Machine-learning estimates, not calculations

With ML-HSE06, we obtain for a nearest-neighbor pair of substitutional rhenium on the silicon sublattice and lithium in place of one carbon atom in 4H-SiC (remark: shallow levels aren't counted) a 0/-1 charge-state transition energy above the VBM of 1.92 eV.
Calculations on Na on Hf's site next to Sn on Hf's site in zircon-type HfSiO4 with ML-HSE06 (remark: shallow levels aren't counted) yield a ε(-3/-5) referenced to the valence band edge of 6.15 eV.
Calculations on K on Si's site next to interstitial Cr in Si-I with ML-estimated HSE06 (remark: shallow levels aren't counted) yield a ε(0/-1) − E_V of 0.82 eV.
Calculations on the first-neighbour pair formed by interstitial N and the Ge-on-Si substitution in α-quartz SiO2 with ML-HSE06 (remark: shallow levels aren't counted) yield a 0/-1 level relative to the VBM of 3.74 eV.
Calculations on the Ni interstitial paired with As substituting for C at nearest-neighbour distance in diamond with ML-estimated HSE06 (remark: shallow levels aren't counted) yield a E(0/-1) − E_VBM of 4.64 eV.
Calculations on the Ta-on-Zr substitution paired with Cu on the Zr sublattice at nearest-neighbour distance in monoclinic ZrO2 [P21/c] with ML-HSE06 (remark: shallow levels aren't counted) yield a transition level above valence band (-1/-2) of 2.82 eV.
With surrogate HSE06, we obtain for a Te_O substitution paired with a zinc atom occupying a lanthanum site in A-La2O3 (remark: shallow levels aren't counted) a ε(-1/-3) referenced to the valence band edge of 4.91 eV.
Calculations on the Li_Si substitutional defect as a nearest neighbour of one Mg atom in place of a host Ge atom in zinc-blende SiGe [F-43m] (an ordered alloy) with ML-HSE06 (remark: shallow levels aren't counted) yield an energy of the -1/-2 transition above the valence band top of 0.73 eV.
Calculations on the 1NN complex of a single Ta atom replacing B with the H interstitial in zinc-blende BAs with ML-estimated HSE06 (remark: shallow levels aren't counted) yield a transition level above valence band (+1/0) of 1.23 eV.
Calculations on Nb on Al's site next to interstitial O in θ-Al2O3 [C2/m] with ML-predicted HSE06 (remark: shallow levels aren't counted) yield a ε(+2/0) referenced to the valence band edge of 1.9 eV.
With ML-estimated HSE06, we obtain for W occupying one Ca site with Zn occupying one Ca site as its nearest neighbour in cubic CaF2 (remark: shallow levels aren't counted) a transition level above valence band (-2/-3) of 8.81 eV.
Calculations on the nearest-neighbour pair of Be occupying one Ga site and the Na-on-Ga substitution in wurtzite GaN with ML-estimated HSE06 (remark: shallow levels aren't counted) yield a -2/-3 ionization level above the VBM of 2 eV.
With estimated HSE06, we obtain for Fe on La's site next to Re on Al's site in rhombohedral perovskite LaAlO3 (remark: shallow levels aren't counted) a +5/+4 charge-state transition energy above the VBM of 0.08 eV.
With estimated HSE06, we obtain for the Mn_In-Sn_In complex in InGaZnO4 [P2/m] (an ordered alloy) (remark: shallow levels aren't counted) a E(+2/+1) − E_VBM of 0.55 eV.
With surrogate HSE06 hybrid DFT, we obtain for Ga on Al's site next to interstitial vanadium (V, which isn't a vacancy) in zinc-blende AlAs [F-43m] (remark: shallow levels aren't counted) a (0/+) defect level above the top of the valence band of 1.75 eV.
Calculations on vanadium in an interstitial position complexed with O-site F in ZnO with ML-predicted DFT-HSE06 (remark: shallow levels aren't counted) yield a trap level E_t − E_v (+3/+2) of 1.43 eV.
Calculations on a complex of a C_O substitution and chlorine at an oxygen site in wurtzite BeO with surrogate HSE06 (remark: shallow levels aren't counted) yield a E(-1/-3) − E_VBM of 9.43 eV.
Calculations on a Ga_i interstitial beside a Co interstitial in monoclinic Ga2O3 with surrogate HSE06 (remark: shallow levels aren't counted) yield a ε(+5/+4) referenced to the valence band edge of 1.87 eV.
With ML-estimated HSE06, we obtain for the Mg-on-In substitution paired with Be at a site normally held by In at nearest-neighbour distance in c-In2O3 (remark: shallow levels aren't counted) a transition level above valence band (0/-1) of 1.49 eV.
With estimated DFT-HSE06, we obtain for the lithium interstitial neighboring the vanadium interstitial in BN [No. 216] (remark: shallow levels aren't counted) a transition level ε(3+/2+) measured from the VBM of 2.13 eV.
Calculations on a nearest-neighbor pair of substitutional Sr on the Y sublattice and N in place of one O atom in bixbyite Y2O3 with ML-estimated HSE06 (remark: shallow levels aren't counted) yield a transition level above valence band (+4/+3) of 0.14 eV.
With ML-HSE06, we obtain for Zn on the Ga sublattice and Zn at a site normally held by Ga on neighbouring sites in zinc-blende GaP (remark: shallow levels aren't counted) a 0/-1 level, VBM-referenced of 0.06 eV.
Calculations on the nearest-neighbour configuration of the Be_Mo substitutional defect and Zr substituting for Mo in 2H-MoS2 with surrogate HSE06 (remark: shallow levels aren't counted) yield a E(-2/-3) − E_VBM of 1.2 eV.
With estimated HSE06, we obtain for Re on Hf's site next to Sc on Hf's site in baddeleyite-type HfO2 (remark: shallow levels aren't counted) a +1/0 level relative to the VBM of 2.8 eV.